Estimated by a model fitted to DFT

At the ML-estimated HSE06 level, Sr on Zr's site next to Ti on Hf's site in HfZrO4 (Pc) (an ordered alloy) (remark: shallow levels aren't counted) shows a (0/+) CTL below the CBM of 4.94 eV.